Estimates for ideal, clean interfaces

Within ML-predicted r²SCAN+rVV10, rhombohedral NaBiO3(0001)/orthorhombic perovskite BaTiO3(100) is found to have a work of separation of 0.91 J/m^2.

Within ML-predicted r²SCAN+rVV10, the interface between Li(110) and zircon-type YPO4(100) (remark: this method failed a lab check: a work of adhesion's change between two substrates) is found to have a work of separation of 1.07 J/m^2.